Approximate values from a learned model for real and hypothetical materials

ML-r²SCAN gives Au4Pb3 in Cmcm a Pugh ratio (K/G) of 5.40.
ML-r²SCAN predicts that Mg2Sc4InGaN2 in P-3m1, trigonal has a Pugh ratio (K/G) of 1.47.
ML-r²SCAN gives Nb3BiTe3 in P63/m a Pugh ratio (K/G) of 1.69.
ML-r²SCAN+U predicts that BaFeSGeO6 in P1, triclinic has a Pugh ratio (K/G) of 2.40.
ML-r²SCAN predicts that Al3Hf in Imm2, orthorhombic has a Pugh ratio (K/G) of 1.37.
ML-r²SCAN gives Y2Cu2Ag4Bi4Se3 in R-3m, rhombohedral a Pugh ratio (K/G) of 3.62.
ML-r²SCAN predicts that Sc2HfIr3Ge3 in Amm2, orthorhombic has a Pugh ratio (K/G) of 1.99.
ML-r²SCAN gives Ca2Cu2Ge3 in Cmcm a Pugh ratio (K/G) of 1.48.
ML-r²SCAN predicts that Y7Ni11As9 in I4/mmm, tetragonal has a Pugh ratio (K/G) of 2.04.
ML-r²SCAN gives Ba2AgBiO6 in P21/c, monoclinic a Pugh ratio (K/G) of 2.85.
ML-r²SCAN+rVV10 gives SrAg4Sn2PdPt3 in Imm2, orthorhombic a Pugh ratio (K/G) of 3.58.
ML-r²SCAN predicts that YAlPO in P4mm, tetragonal has a Pugh ratio (K/G) of 2.26.